ML estimates for possibly hypothetical materials (not first-principles results).

amorphous Se40Zn28Al20Y12 oxide; ML-r2SCAN+rVV10 (remark: a learned potential made the glass); volumetric mass density 4.51 g cm⁻³
amorphous Ti50La38Nb12 oxide; ML-r2SCAN+rVV10 (remark: a learned potential made the glass); volumetric mass density 5.09 g cm⁻³
amorphous Al₁₇Te₄₆S₃₇; ML-r2SCAN+rVV10 (remark: a learned potential made the glass); volumetric mass density 4.30 g cm⁻³
amorphous 49.3Ta₂O₅·50.7TeO₂; ML-r2SCAN+rVV10 (remark: a learned potential made the glass); volumetric mass density 6.80 g cm⁻³
amorphous Zn76P14Ti10 oxide; ML-r2SCAN+rVV10 (remark: a learned potential made the glass); volumetric mass density 4.86 g cm⁻³
amorphous Al70Co21B9 oxynitride with 50% N; ML-r2SCAN+rVV10 (remark: a learned potential made the glass); volumetric mass density 3.45 g cm⁻³
amorphous Ni₇₅Zr₁₈Ta₇; ML-r2SCAN meta-GGA (remark: a learned potential made the glass); volumetric mass density 9.37 g cm⁻³
amorphous 83TiO₂·17SrO; ML-r2SCAN+rVV10 (remark: a learned potential made the glass); volumetric mass density 4.04 g cm⁻³
amorphous Co43Zr36Cs21 oxide; ML-r2SCAN+rVV10 (remark: a learned potential made the glass); volumetric mass density 5.23 g cm⁻³
amorphous Ag62Ti38 oxide; ML-r2SCAN+rVV10 (remark: a learned potential made the glass); volumetric mass density 6.27 g cm⁻³
amorphous In₁₀Ge₃₄Te₁₄S₄₂; ML-r2SCAN+rVV10 (remark: a learned potential made the glass); volumetric mass density 4.26 g cm⁻³
amorphous 57SiO₂·26.6Al₂O₃·16.5HfO₂; ML-r2SCAN+rVV10 (remark: a learned potential made the glass); volumetric mass density 3.52 g cm⁻³
amorphous Hf78Zr12Pd10 oxide; ML-r2SCAN+rVV10 (remark: a learned potential made the glass); volumetric mass density 8.79 g cm⁻³
amorphous Si₂₄As₁₁Te₆₅; ML-r2SCAN+rVV10 (remark: a learned potential made the glass); volumetric mass density 4.66 g cm⁻³
amorphous Al61Hf32Ni7 oxide; ML-r2SCAN+rVV10 (remark: a learned potential made the glass); volumetric mass density 5.85 g cm⁻³
amorphous 52.7Nb₂O₅·47.3SiO₂; ML-r2SCAN+rVV10 (remark: a learned potential made the glass); volumetric mass density 3.53 g cm⁻³